Learned estimates of DFT results for real and hypothetical materials (not first-principles results).

ML-r2SCAN and r2SCAN+rVV10 gives the K-Ba-Zn-Bi compound K12Ba6Zn3Bi14 (No. 5) a static k value of 15.4.